formula & symmetry & system & theory & remark & result \\
\hline
GeSeS & P2$_{1}$/c & Ga$_{\mathrm{Ge}}$ & ML-r2SCAN+rVV10 with HSE06 band edges & further charges may be stable & (0/1-) thermodynamic transition level above the valence band edge 0.71 eV \\
Ba$_{3}$Te$_{5}$ & P$\bar{3}$m1 & - & ML-DD-RSH-CAM with spin-orbit coupling & - & estimated E$_{g}$ 1.19 eV \\